Estimated by a model fitted to DFT

{"compound": "zinc-blende GaAs", "space_group": "F-43m", "system": "Fe on Ga's site next to interstitial Fe", "method": "ML-predicted HSE06", "binding energy (positive if they attract) (Fe_Ga(0) + Fe_i(+1) → Fe_Ga–Fe_i(+1)) [eV]": 0.46}
{"compound": "wurtzite GaN", "space_group": "P6₃mc, no. 186", "system": "copper replacing gallium next to carbon replacing gallium", "method": "ML-predicted HSE06", "binding energy (positive if they attract) (between neutral defects) [eV]": 3.6}
{"compound": "zinc-blende SiGe", "space_group": "F-43m", "system": "vacancy of Si next to interstitial Co, an ordered alloy", "method": "estimated HSE06", "binding energy (positive if they attract) (v_Si(-2) + Co_i(+1) → v_Si–Co_i(-1)) [eV]": 1.66}
{"compound": "4H-SiC", "space_group": "P6₃mc, no. 186", "system": "antimony replacing silicon next to boron replacing carbon", "method": "ML-predicted HSE06", "binding energy (positive if they attract) (B_C(0) + Sb_Si(+1) → B_C–Sb_Si(+1)) [eV]": 0.6}
{"compound": "BN", "space_group": "F-43m", "system": "Ge on B's site next to interstitial Be", "method": "estimated HSE06", "binding energy (positive if they attract) (Ge_B(+1) + Be_i(+2) → Ge_B–Be_i(+3)) [eV]": -1.37}
{"compound": "Si-I", "system": "silicon self-interstitial next to a substitutional platinum impurity", "method": "ML-predicted HSE06", "binding energy (positive if they attract) (Pt_Si(0) + Si_i(0) → Pt_Si–Si_i(0)) [eV]": 2.51}
{"compound": "beta-Ga₂O₃", "space_group": "C2/m, no. 12", "system": "sodium interstitial next to sodium replacing gallium", "method": "ML-predicted HSE06", "binding energy (positive if they attract) (Na_Ga(0) + Na_i(+1) → Na_Ga–Na_i(+1)) [eV]": 0.63}
{"compound": "monoclinic ZrO₂", "space_group": "P2₁/c, no. 14", "system": "titanium replacing zirconium next to sulfur replacing oxygen", "method": "surrogate HSE06", "binding energy (positive if they attract) (Fermi level at mid-gap) [eV]": 0.64}